Estimated by a model fitted to DFT

[estimated HSE06 hybrid DFT] diamond cubic Si (space group Fd-3m), interstitial Co next to interstitial N (remark: shallow levels aren't counted): transition level below conduction band (+1/0) = 0.95 eV
[ML-predicted HSE06 hybrid DFT] monoclinic HfO₂ (space group P2₁/c, #14), substitutional Be impurity at the Hf site complexed with an O-on-Hf antisite defect (BeHf–OHf) (remark: shallow levels aren't counted): transition level below conduction band (-4/-5) = 0.88 eV